Estimates, from a fitted model

Columns: ML-estimated volume per atom V₀ [Å³ per atom]; ML-estimated hardness [HV]; ML-estimated tensile modulus [GPa]; ML-estimated bulk modulus [GPa]; ML-estimated formation enthalpy [eV/atom]
Si2Ir | 15.04 960 131 200 -0.50
LiBr8O4F | 23.1 126 19.6 15 -0.36
AlLaSe2 | 25.3 242 65 57 -1.63
CuRb2SO4I2 | 24.8 173 20.9 18 -1.46
FeGaSc3Te7 | 27.5 262 56 43 -0.97
W3Mg2K2Se12 | 28.2 165 23.7 18 -0.74
Pt3K4F10 (I-42d, no. 122) | 16.71 175 34.6 34 -2.10
Cd2As1.92S0.08O7 | 13.45 405 89 90 -1.50